# Output of a DFT surrogate (not simulated directly)

ML-r2SCAN predicts that the Au3Ga/a-SiO2 interface (remark: a learned potential made the glass; this method failed a lab check) has an EWF of 4.45 eV. ML-r2SCAN predicts that Zr3Ca2Na9Rb12F37 (space group P-421m) has an electronic part of the relative permittivity (εel) of 2.03.